Neural-network predictions (not calculations):

Calculations on CdSO₄·H₂O (101̄) (space group P2₁/c, monoclinic) (from the bulk band edges) with ML-HSE06 hybrid DFT yield an ionization energy of 8.78 eV.
With ML-r2SCAN meta-GGA, we obtain for HgSiO₃ (001) (space group Pnma, orthorhombic) (from the bulk band edges) an ionization energy of 6.61 eV.
Calculations on RbUO₃Cl (001) (space group P2₁/m, monoclinic) (from the bulk band edges) with ML-HSE06 hybrid DFT yield an ionization energy of 7.97 eV.
With ML-r2SCAN+rVV10, we obtain for PbInCrCl₆ (100) (space group P4₂, tetragonal) (from the bulk band edges) an ionization energy of 6.34 eV.
With ML-r2SCAN meta-GGA, we obtain for Li₂CuPSe₄ (102) (space group I4̄, tetragonal) (from the bulk band edges) an ionization energy of 5.57 eV.
Calculations on ordered ZnSnAs₀.₅P₁.₅ (001) (space group C2, monoclinic) (from the bulk band edges) with ML-r2SCAN meta-GGA yield an ionization energy of 4.74 eV.
Calculations on the (111) surface of CsK3Ni6Te8 (space group Fmmm) (from the bulk band edges) with ML-r2SCAN+rVV10 yield an ionization energy of 3.87 eV.
With ML-HSE06 hybrid DFT, we obtain for CaB₄O₇ (010) (space group Pmn2₁, orthorhombic) (from the bulk band edges) an ionization energy of 8.19 eV.
With ML-HSE06 hybrid DFT, we obtain for the (112) surface of RhTaF6 (space group I4/mmm) (from the bulk band edges) an ionization energy of 6.91 eV.
With ML-r2SCAN meta-GGA, we obtain for ordered RbNa₀.₅Li₀.₅S (101) (space group Ibam, orthorhombic) (from the bulk band edges) an ionization energy of 3.60 eV.
Calculations on the (100) surface of Ra3Ga4O9 (space group P-1) (from the bulk band edges) with ML-r2SCAN meta-GGA yield an ionization energy of 4.85 eV.
With ML-HSE06 hybrid DFT, we obtain for Ba₃Ta₂VO₉ (0001) (space group P3̄m1, trigonal) (from the bulk band edges) an ionization energy of 2.71 eV.
With ML-r2SCAN+rVV10, we obtain for CsTlP₂S₆ (121) (space group Pmmn, orthorhombic) (from the bulk band edges) an ionization energy of 5.83 eV.
Calculations on Tl₂ZnTe₂ (100) (space group C2/c, monoclinic) (from the bulk band edges) with ML-r2SCAN+rVV10 yield an ionization energy of 4.17 eV.
Calculations on Cu₅O₂(TaO₄)₂ (111) (space group P1̄, triclinic) (from the bulk band edges) with ML-r2SCAN meta-GGA yield an ionization energy of 6.20 eV.
With ML-r2SCAN meta-GGA, we obtain for MnS₂ (100) (space group Pa3̄, cubic) (from the bulk band edges) an ionization energy of 5.07 eV.
Calculations on Tl₄P₂S₆·4H₂O (011) (space group P2₁/c, monoclinic) (from the bulk band edges) with ML-HSE06 hybrid DFT yield an ionization energy of 5.70 eV.
With ML-HSE06 hybrid DFT, we obtain for Ba₄OSe₃ (011) (space group Pmm2, orthorhombic) (from the bulk band edges) an ionization energy of 4.58 eV.
Calculations on ordered Mg₀.₅Zn₀.₅Te₀.₇₅Se₀.₂₅ (301̄) (space group C2, monoclinic) (from the bulk band edges) with ML-r2SCAN+rVV10 yield an ionization energy of 5.82 eV.
With ML-r2SCAN+U, we obtain for Fe₂VO₅ (100) (space group P2₁/c, monoclinic) (from the bulk band edges) an ionization energy of 6.15 eV.
Calculations on ordered Cs₀.₆Rb₀.₄Au (011̄8) (space group R3̄m, rhombohedral) (from the bulk band edges) with ML-r2SCAN meta-GGA yield an ionization energy of 3.37 eV.
Calculations on Al₂SiO₅ (110) (space group Cmc2₁, orthorhombic) (from the bulk band edges) with ML-r2SCAN+U yield an ionization energy of 8.20 eV.
Calculations on Ca₂MgN₂ (001) (space group I4/mmm, tetragonal) (from the bulk band edges) with ML-HSE06 hybrid DFT yield an ionization energy of 2.47 eV.
Calculations on Ca₂Al₂Hf₂O₉ (100) (space group Pbcn, orthorhombic) (from the bulk band edges) with ML-HSE06 hybrid DFT yield an ionization energy of 5.79 eV.